Estimates, from a fitted model

Table. ML-estimated volume per atom V₀ [Å³].
Sm2Mn9Pd3Se3O24 12.81
ZnGeGaAs₃ 22.5
Cl₄CuH₁₆N₂OV₆ 10.69
Sc₂Ge₂N₄O 12.27
Ca₄Hf₆CrGaO₁₉ 12.31
TiH₈C₄OCl₃ 12.72
Cs4Mn7V6O24 (Cm) 15.41
Sr₆Gd₃Nb₃TeO₂₀ 14.44
Rb3PbBr5 38.6
Na₆HfBeF₁₂ 12.62
CsAlI4 46.5
NdGe₂Co 18.43
RbScP₂O₇ (P2₁/c) 14.62
Cs₂KBiBr₆ 39.8
Pr₃CdGa 29.0
GdCuMn (P-62m) 19.11